amorphous Ca$_{10}$Se$_{36}$Te$_{54}$; ML-r2SCAN+rVV10 (remark: a learned potential made the glass); formation energy: -0.13 eV/atom